Formula	Symmetry	Method	Reflectance (450 nm) [%]
AuPd4Sc5	P4/mmm	ML-DFT (r2SCAN)	21.0
CsSb4TeTi3	P6/mmm	ML-r2SCAN+rVV10	41.0
InSr12Zn6	Im-3	ML-DFT (r2SCAN)	55.8
CuCaAg10	Pmmm	ML-DFT (r2SCAN)	72.6
V3Y4Zn	Imm2	ML-DFT (r2SCAN)	51.2
Ga4Hf3Pt4	Immm	ML-DFT (r2SCAN)	48.4
HoPtSi	Pnma	ML-DFT (r2SCAN)	39.2
GeRh2Sc2Se3	Cm	ML-DFT (r2SCAN)	41.8
La4NbRu	F-43m	ML-DFT (r2SCAN)	61.0
Bi3Co6Ga9P10Sc18	C2	ML-DFT (r2SCAN)	46.8
LaMgPdSn2	Imm2	ML-DFT (r2SCAN)	49.7
FPrSi	P4/nmm	ML-DFT (r2SCAN)	40.3
HfSiW	Pnma	ML-DFT (r2SCAN)	48.9
Ag2Al13Ga11Y	C2/m	ML-DFT (r2SCAN)	82.1
NdRhSi2	Cmcm	ML-DFT (r2SCAN)	41.7
Cr3Ni2W	Fmm2	ML-DFT (r2SCAN)	57.8